| Crystal | Theory | Minimum distance across the interface d_min [Å] |
|---|---|---|
| D03 LaMg3(110) grown on monoclinic Bi2In4S9(100) | ML-r2SCAN+rVV10 | 2.40 |
| trigonal ZrTe2(0001) grown on ε-GaSe(0001) | ML-r2SCAN+rVV10 | 3.77 |
| full-Heusler Co2MnSn(110) grown on trigonal CaZn2As2(10-11) | ML-r2SCAN+rVV10 | 2.40 |
| R-3m Pt3Te4(0001) on P63mc AlN(10-10) | ML-r2SCAN+rVV10 | 2.71 |